Learned estimates of DFT results for known or invented materials (not calculations).

Task: estimate the ML-r2SCAN shifted to the HSE06 gap result for cesium tetrafluoroaurate (Immm).
Answer: Abbe number 48.2

Q: What does ML-r2SCAN shifted to the HSE06 gap give for BaCaCs₂H₈Mg (P3)?
A: The Abbe number is 19.3.

Task: estimate the ML-r2SCAN shifted to the HSE06 gap result for AgOSSc (Pcca).
Answer: Abbe number 12.1

Q: What does ML-r2SCAN+rVV10 shifted to the HSE06 gap give for AlInRb₂S₄ (Fddd)?
A: The Abbe number is 21.2.